Estimated by a model fitted to DFT

Task: estimate the ML-estimated DFT-HSE06 result for a pair made of a vanadium substitutional and Li at an interstitial site in Ge.
Answer: binding energy (positive if they attract) (vanadium_Ge(-1) + Li_i(+1) → vanadium_Ge–Li_i(0)) 0.59 eV

Q: What does estimated HSE06 give for N on O's site next to interstitial Be in polar orthorhombic HfO2?
A: The binding energy when E_F lies at the conduction band's bottom is -0.07 eV.

Task: estimate the ML-estimated HSE06 result for a complex of a Bi_Si substitution and a Fe_i interstitial in silicon.
Answer: binding energy for Bi_Si(+1) + Fe_i(0) → Bi_Si–Fe_i(+1) 0.03 eV

Q: What does estimated HSE06 give for interstitial N and a vacant Ga site side by side in wurtzite GaN?
A: The binding energy (positive if they attract) (v_Ga(-1) + N_i(+1) → v_Ga–N_i(0)) is 4.23 eV.